Task: estimate the ML-r2SCAN+rVV10 with HSE06 band edges result for a Pb(111)/Zr-terminated SrZrO<sub>3</sub>(101) (orthorhombic perovskite structure) stack.
Answer: electron injection barrier 1.98 eV